Estimated by a model fitted to DFT

Immm RbO(011) on R-3 ZnSnF6(01-12) | ML-predicted r2SCAN+rVV10 | work of interfacial separation 0.61 J m⁻²